# Approximate values from a learned model for known or invented materials

crystal  space group  case  functional  remark  result
orthorhombic Gd11B5O24  Imma  Gd–B exchange defect, charge: 0  ML-DFT (r2SCAN)  -  energy to exchange two nearby atoms 3.35 eV
Os(0001)–SrF2(110) interface  -  -  ML-r²SCAN+rVV10 with HSE06 band edges  -  electron barrier 4.16 eV
orthorhombic Au2WSnC3 (170) surface  Cmcm  -  ML-DFT (r2SCAN)  -  work function 4.73 eV
monoclinic RbGaO2  P21/c  -  ML-DFT (r2SCAN)  -  mean electron effective mass 0.39 electron masses
rhombohedral CdAl4As4O  R3m  V(Al) defect  ML-hybrid DFT (HSE06)  further charges may be stable  transition level above valence band (0/-1) 0.58 eV
amorphous Fe17Ag6Te45S32  -  -  ML-r²SCAN+rVV10  a learned potential made the glass  formation energy -0.06 eV/atom
cubic Ga  Fm-3m  dilute limit of Cu doping  ML-DFT (r2SCAN)  -  heat of solution from its element 0.13 eV
TiN(001)–TiC(110) interface  -  -  ML-r²SCAN+rVV10  this method failed a lab check  work of separation 3.07 J/m²